Q: What does ML-r2SCAN+U give for Ni2Te3O8 [C2/c]?
A: The vibrational free energy at 600 K is -59 meV per atom.

Task: estimate the ML-DFT (r2SCAN) result for YTh2O2Se3 [#139].
Answer: vibrational free energy at 600 K -153 meV per atom

Task: estimate the ML-DFT (r2SCAN) result for Be3In3CuS8 [#121].
Answer: vibrational free energy at 600 K -96 meV per atom

Q: What does ML-r2SCAN+rVV10 give for K2PrBiSe2S2 [R-3m]?
A: The vibrational free energy at 600 K is -194 meV per atom.

Q: What does ML-r2SCAN+U give for MgMnNb(PO4)2F2 [#2]?
A: The vibrational free energy at 600 K is -19 meV per atom.

Q: What does ML-r2SCAN+rVV10 give for TlCaF5·H2O [#8]?
A: The vibrational free energy at 600 K is -31 meV per atom.

Q: What does ML-DFT (r2SCAN) give for CaAl2Ge2O8 [#147]?
A: The vibrational free energy at 600 K is -20 meV per atom.

Q: What does ML-DFT (r2SCAN) give for NbS [#194]?
A: The vibrational free energy at 600 K is -97 meV per atom.